- Zn3Si3Ag26Ge6S34 (Pnma): ML-DFT-HSE06 predicted E_gap 1.9 eV